compound & theory & remark & Schottky barrier height for electrons [eV] \\
\hline
TiSi2(010) (Fddd)/Rb2PbCl6(100) contact & ML-r²SCAN+rVV10 with HSE06 band edges & this method failed a lab check & 0.28 \\
Pt5Se4(001)/ScPtSb(100) contact & ML-r²SCAN+rVV10 with HSE06 band edges & this method failed a lab check & 0.95 \\
Ti(0001)/cubic La2O3(110) contact & ML-r²SCAN+rVV10 with HSE06 band edges & this method failed a lab check & 0.74 \\
TaTe4(100)/Zr2N2S(0001) contact & ML-r²SCAN+rVV10 with HSE06 band edges & this method failed a lab check & 0.53 \\